# A fitted model's guesses for known or invented materials

formula & method & remark & unrelaxed work of adhesion [J/m^2] \\
\hline
amorphous Al2O3 with a Ga3Zr overlayer & ML-r2SCAN meta-GGA & a learned potential made the glass & 0.8 \\
crystalline AgTi on amorphous ZrO2 & ML-r2SCAN meta-GGA & a learned potential made the glass & 3.1 \\
largely disordered TcZr on amorphous HfSiO4 & ML-r2SCAN meta-GGA & a learned potential made the glass & 3.0 \\
amorphous ZrO2 with a Ta3Bi overlayer, with 4.5 interfacial O atoms per nm² & ML-r2SCAN meta-GGA & a learned potential made the glass & 2.5 \\
amorphous ZrO2 with a Ti3Fe overlayer & ML-r2SCAN meta-GGA & a learned potential made the glass & 4.2 \\
amorphous SiO2 with a Fe3Tc overlayer & ML-r2SCAN meta-GGA & a learned potential made the glass & 1.4 \\
amorphous HfO2 with a GaNi overlayer & ML-r2SCAN meta-GGA & a learned potential made the glass & 1.0 \\
amorphous HfSiO4 with a crystalline MoCa overlayer, with 7 interfacial O atoms per nm² & ML-r2SCAN meta-GGA & a learned potential made the glass & 2.2 \\
amorphous HfSiO4 with a Ga3Cr overlayer, with 2 interfacial O atoms per nm² & ML-r2SCAN meta-GGA & a learned potential made the glass & 0.9 \\
amorphous HfO2 with a crystalline Pb3ZrMo4 overlayer & ML-r2SCAN meta-GGA & a learned potential made the glass & 1.1 \\
amorphous HfO2 with a crystalline Nb3VC4 overlayer, with 4.5 interfacial O atoms per nm² & ML-r2SCAN meta-GGA & a learned potential made the glass & 2.9 \\
amorphous SiO2 with a Pt3Be overlayer & ML-r2SCAN meta-GGA & a learned potential made the glass & 0.6 \\
crystalline Ni3Al on amorphous Al2O3 & ML-r2SCAN meta-GGA & a learned potential made the glass & 1.5 \\
Ta3Bi on amorphous HfO2 & ML-r2SCAN meta-GGA & a learned potential made the glass & 0.8 \\
amorphous HfSiO4 with a crystalline BaAg overlayer, with 7 interfacial O atoms per nm² & ML-r2SCAN meta-GGA & a learned potential made the glass & 2.3 \\
amorphous HfO2 with a crystalline MoTiN2 overlayer & ML-r2SCAN meta-GGA & a learned potential made the glass & 2.0 \\
amorphous Al2O3 with a Nb3Sb overlayer, with 4.5 interfacial O atoms per nm² & ML-r2SCAN meta-GGA & a learned potential made the glass & 2.1 \\
amorphous HfO2 with an IrY overlayer & ML-r2SCAN meta-GGA & a learned potential made the glass & 3.2 \\
Bi3Cd on amorphous HfO2 & ML-r2SCAN meta-GGA & a learned potential made the glass & 0.3 \\
Tc on amorphous Al2O3 & ML-r2SCAN meta-GGA & a learned potential made the glass & 2.2 \\
amorphous ZrO2 with a crystalline Ta3Al overlayer & ML-r2SCAN meta-GGA & a learned potential made the glass & 3.6 \\
amorphous SiO2 with a NiAg overlayer & ML-r2SCAN meta-GGA & a learned potential made the glass & 0.2 \\
amorphous Al2O3 with a CrSi3 overlayer & ML-r2SCAN meta-GGA & a learned potential made the glass & 1.3 \\
Co3La on amorphous SiO2 & ML-r2SCAN meta-GGA & a learned potential made the glass & 1.8 \\